Estimates for ideal, clean interfaces

Ir(100) on a ZrGe2(010) substrate was studied in ML-estimated r2SCAN+rVV10, where its work of separation equals 5.67 J/m².

Fm-3m DyH2(110) on P2/c ScNbO4(110) was studied in ML-estimated r2SCAN+rVV10 (remark: this method failed a lab check: work of separation), where its work of separation equals 2.16 J/m².